Surrogate-model predictions

According to ML-r2SCAN+rVV10, the W-terminated tungsten carbide-structured WC(0001)/K(110) interface (remark: this method has passed no lab check, and failed one on pairs that react) has a work of separation of 1.04 J/m².
According to ML-r2SCAN+rVV10, orthorhombic Ni2Si(100) on a cubic LaPb3(110) substrate has a work of separation of 2.32 J/m².
At the ML-r2SCAN+rVV10 level, the fluorite-structured NiSi2(111)/Ir(111) interface (remark: this method has passed no lab check, and failed one on pairs that react) shows a work of separation of 4.25 J/m².
According to ML-r2SCAN+rVV10, orthorhombic KAs(001) on a cubic KCl(110) substrate has a work of separation of 0.47 J/m².